# Learned estimates of DFT results for possibly hypothetical materials

According to ML-r2SCAN meta-GGA, an amorphous SiO2/HfO2 gate stack with 75% Pm–25% Ga oxide dipole layer (remark: a learned potential made the glass; this method failed a lab check; the HfO2 is largely crystalline) has a threshold voltage shift of -0.436 V. According to ML-r2SCAN meta-GGA, an amorphous SiO2/HfO2 gate stack with 75% Sc–25% Li oxide dipole layer (remark: a learned potential made the glass; this method failed a lab check; the HfO2 is largely crystalline) has a threshold voltage shift of -0.406 V.